Surrogate-model predictions for materials that may not exist (not simulated directly):

We ran ML-r²SCAN+D3 on glassy Sb9Se84Si7 (remark: a learned potential made the glass) and found that its predicted gap without tail states is 1.47 eV.

When glassy Si0.56Al0.34Y0.1O1.78 is calculated with ML-DFT (r2SCAN) (remark: a learned potential made the glass), the predicted gap with tail states is 4.63 eV.

When glassy Sb4Se80Si9Te7 is calculated with ML-r²SCAN+D3 (remark: a learned potential made the glass), the predicted gap without tail states is 1.48 eV.

We ran ML-DFT (r2SCAN) on glassy Al0.44La0.24Ge0.22Ta0.1O1.71 (remark: a learned potential made the glass) and found that its predicted gap with tail states is 4.11 eV.